{"compound": "NiAl(110) on B-ended HfB2(0001) (aluminium diboride structure)", "method": "ML-r²SCAN+rVV10", "remark": "this method failed a lab check", "interfacial work of separation [J m⁻²]": 4.1}
{"compound": "Pb(111) on LiCl(110) (rock salt structure)", "method": "ML-r²SCAN+rVV10", "remark": "this method failed a lab check", "interfacial work of separation [J m⁻²]": 0.3}
{"compound": "RuAl(110) on TaB(111) (CrB structure)", "method": "ML-r²SCAN+rVV10", "remark": "this method failed a lab check", "interfacial work of separation [J m⁻²]": 4.6}
{"compound": "Bi(0001)–NbC(001) interface", "method": "ML-r²SCAN+rVV10", "remark": "this method failed a lab check", "interfacial work of separation [J m⁻²]": 0.7}
{"compound": "Os(0001)–Zr-terminated SrZrO3(101) interface", "method": "ML-r²SCAN+rVV10", "remark": "this method failed a lab check", "interfacial work of separation [J m⁻²]": 1.6}
{"compound": "Fe(110)–Ni2B(112) interface", "method": "ML-r²SCAN+rVV10", "remark": "this method failed a lab check", "interfacial work of separation [J m⁻²]": 4.6}
{"compound": "Ir(001)–YAlO3(100) interface", "method": "ML-r²SCAN+rVV10", "remark": "this method failed a lab check", "interfacial work of separation [J m⁻²]": 1.8}
{"compound": "Rh(111)–corundum-type Al2O3(0001) interface", "method": "ML-r²SCAN+rVV10", "remark": "this method failed a lab check", "interfacial work of separation [J m⁻²]": 1.3}
{"compound": "Al(111)–BaO-terminated BaSnO3(001) interface", "method": "ML-r²SCAN+rVV10", "remark": "this method failed a lab check", "interfacial work of separation [J m⁻²]": 0.8}
{"compound": "Ag(001)–Mo2B(101) interface", "method": "ML-r²SCAN+rVV10", "remark": "this method failed a lab check", "interfacial work of separation [J m⁻²]": 2.7}
{"compound": "Au(111)–ZrC(110) interface", "method": "ML-r²SCAN+rVV10", "remark": "this method failed a lab check", "interfacial work of separation [J m⁻²]": 3.0}
{"compound": "Zn(0001)–Ti-terminated Ti2SC(0001) interface", "method": "ML-r²SCAN+rVV10", "remark": "this method failed a lab check", "interfacial work of separation [J m⁻²]": 3.4}